Machine-learning estimates for real and hypothetical materials (not calculations)

ML-r2SCAN predicts that Mo3 Sr3 Ta3 Ti4 (P4̄m2, tetragonal) has an ε2^inter(1 eV) of 34.2.